Properties predicted by machine learning for known or invented materials (not calculations).

[ML-r2SCAN] Ni2Cu2Ga5Ca2 in C2/m (remark: without LO-TO splitting): highest phonon wavenumber at q = 0 (without LO–TO splitting) = 261 cm⁻¹
[ML-r2SCAN] Tb2Ge2O7 in C2/m (remark: without LO-TO splitting): highest phonon wavenumber at q = 0 (without LO–TO splitting) = 934 cm⁻¹
[ML-r2SCAN] PbK4O4 in P-1 (remark: without LO-TO splitting): highest phonon wavenumber at q = 0 (without LO–TO splitting) = 563 cm⁻¹
[ML-r2SCANh] Ga2In3Al4P9 in P1 (remark: without LO-TO splitting): highest phonon wavenumber at q = 0 (without LO–TO splitting) = 435 cm⁻¹
[ML-r2SCAN+U] Sr6MgInGa6O18 in P-1 (remark: without LO-TO splitting): highest phonon wavenumber at q = 0 (without LO–TO splitting) = 755 cm⁻¹
[ML-r2SCAN] Fe6Ga4Hf16N5 in P4mm (remark: without LO-TO splitting): highest phonon wavenumber at q = 0 (without LO–TO splitting) = 569 cm⁻¹
[ML-r2SCAN] In31Hf2As3SeN32 in C2 (remark: without LO-TO splitting): highest phonon wavenumber at q = 0 (without LO–TO splitting) = 693 cm⁻¹
[ML-r2SCAN+U] Ag2Cr3Sc5Sr10O30 in P21 (remark: without LO-TO splitting): highest phonon wavenumber at q = 0 (without LO–TO splitting) = 812 cm⁻¹
[ML-HSEsol] CsAgI2 in C2/c (remark: without LO-TO splitting): highest phonon wavenumber at q = 0 (without LO–TO splitting) = 136 cm⁻¹
[ML-r2SCAN] In2ZnAg2S5 in Cm (remark: without LO-TO splitting): highest phonon wavenumber at q = 0 (without LO–TO splitting) = 351 cm⁻¹
[ML-r2SCAN] Ti2AlCs3O7 in C2/c (remark: without LO-TO splitting): highest phonon wavenumber at q = 0 (without LO–TO splitting) = 922 cm⁻¹
[ML-r2SCAN] CaCs2H4 in Pnma (remark: without LO-TO splitting): highest phonon wavenumber at q = 0 (without LO–TO splitting) = 1162 cm⁻¹
[ML-r2SCAN] Sn2CuPd6 in P42/mnm (remark: without LO-TO splitting): highest phonon wavenumber at q = 0 (without LO–TO splitting) = 212 cm⁻¹
[ML-HSE06] H8C7N2ClO3 in P21 (remark: without LO-TO splitting): highest phonon wavenumber at q = 0 (without LO–TO splitting) = 3576 cm⁻¹
[ML-r2SCAN] CdC4N2H14Cl4 in P21/c (remark: without LO-TO splitting): highest phonon wavenumber at q = 0 (without LO–TO splitting) = 3296 cm⁻¹
[ML-r2SCAN] BaSrAg2S2F2 in P4mm (remark: without LO-TO splitting): highest phonon wavenumber at q = 0 (without LO–TO splitting) = 304 cm⁻¹
[ML-r2SCAN] AlKSe2 in C2/c (remark: without LO-TO splitting): highest phonon wavenumber at q = 0 (without LO–TO splitting) = 427 cm⁻¹
[ML-r2SCAN] Mg8Mn4La in I4/mmm (remark: without LO-TO splitting): highest phonon wavenumber at q = 0 (without LO–TO splitting) = 295 cm⁻¹
[ML-r2SCANh] Ga3Sr3SbGe2O14 in P321 (remark: without LO-TO splitting): highest phonon wavenumber at q = 0 (without LO–TO splitting) = 850 cm⁻¹
[ML-r2SCAN] HfCaN2 in Pna21 (remark: without LO-TO splitting): highest phonon wavenumber at q = 0 (without LO–TO splitting) = 751 cm⁻¹
[ML-r2SCAN] Cr3Ta7H8 in P4/mbm (remark: without LO-TO splitting): highest phonon wavenumber at q = 0 (without LO–TO splitting) = 1415 cm⁻¹
[ML-PBEsol+U] NiSi2O5 in Pbcn (remark: without LO-TO splitting): highest phonon wavenumber at q = 0 (without LO–TO splitting) = 1182 cm⁻¹
[ML-r2SCAN] PaBa2KO5 in P21/c (remark: without LO-TO splitting): highest phonon wavenumber at q = 0 (without LO–TO splitting) = 646 cm⁻¹
[ML-r2SCAN] PuBaO4 in C2/m (remark: without LO-TO splitting): highest phonon wavenumber at q = 0 (without LO–TO splitting) = 691 cm⁻¹
[ML-r2SCAN] BiTlKF6 in P21/c (remark: without LO-TO splitting): highest phonon wavenumber at q = 0 (without LO–TO splitting) = 434 cm⁻¹
[ML-r2SCAN] In3Sb5O12 in I-43m (remark: without LO-TO splitting): highest phonon wavenumber at q = 0 (without LO–TO splitting) = 725 cm⁻¹
[ML-r2SCAN] Nb2BGe in Cmcm (remark: without LO-TO splitting): highest phonon wavenumber at q = 0 (without LO–TO splitting) = 624 cm⁻¹
[ML-r2SCAN] Mg2TaGa3O9 in I41md (remark: without LO-TO splitting): highest phonon wavenumber at q = 0 (without LO–TO splitting) = 818 cm⁻¹
[ML-r2SCAN+D4] Ir2Mg6O9 in P-31m (remark: without LO-TO splitting): highest phonon wavenumber at q = 0 (without LO–TO splitting) = 657 cm⁻¹
[ML-r2SCAN] Cs2RuO4 in P43212 (remark: without LO-TO splitting): highest phonon wavenumber at q = 0 (without LO–TO splitting) = 846 cm⁻¹
[ML-r2SCAN] AlRb2H2F3 in Cmmm (remark: without LO-TO splitting): highest phonon wavenumber at q = 0 (without LO–TO splitting) = 1456 cm⁻¹
[ML-r2SCAN] Y2MgIrO6 in P21/c (remark: without LO-TO splitting): highest phonon wavenumber at q = 0 (without LO–TO splitting) = 677 cm⁻¹